Within ML-r²SCAN, the (010) face of OsRu2W (Ama2) is found to have a surface energy per unit area of 3.0 J m-2.
Within ML-r2SCAN+rVV10 with HSE06 band edges, the hexagonal NbN (10-10)/Cu3VS4 (110) interface (remark: this method failed a lab check) is found to have a Schottky barrier Φn of 1.4 eV.
Within ML-r2SCAN with HSE06 band edges, a Ca-on-Sr antisite defect in ordered Sr0.5Ca0.5O (Pnma) (remark: further charges may be stable) is found to have a charge-state transition level (+/0) referenced to the VBM of 0.5 eV.
Ag2BaGeS4 (I222) was studied in ML-r2SCAN, averaged at 300 K, over all directions, where its avg. mh* equals 0.5 mₑ.
Within ML-HSE, amorphous Al40Y38Si22 oxide (remark: a learned potential made the glass) is found to have a predicted bandgap energy with band tails included of 5.5 eV.
Zn2La3Ca (P4/mmm) was studied in ML-r²SCAN, where its plasma frequency ωp equals 2.7 eV.
Within ML-r²SCAN, the (110) face of SnK2S3 (Cmce) is found to have a surface energy per unit area of 0.2 J m-2.
NaK2Cl3 (I4/mmm) was studied in ML-r2SCAN+rVV10, where its average electron effective mass equals 0.5 mₑ.
In2O3-SnO2-Ga2O3-SiO2 glass (molar ratio 30.8:43.6:19.5:6) was studied in ML-r2SCAN+rVV10 (remark: a learned potential made the glass), where its formation energy equals -1.9 eV atom⁻¹.
the a-SiO2/a-HfO2 interface with Ta–Sr oxide interlayer (cation ratio 75:25) was studied in ML-r²SCAN (remark: a learned potential made the glass; this method failed a lab check; the HfO2 is largely crystalline), where its threshold voltage shift equals -0.44 V.
Hf2Au3NaO6 (C2/m) (temp. 300 K) was studied in ML-r²SCAN, where its lattice thermal conductivity without isotope scattering equals 6 W m⁻¹ K⁻¹.
ordered Rb0.25Na1.75AlBO4 (P2_1/c) was studied in ML-r²SCAN, where its hole effective mass equals 15 mₑ.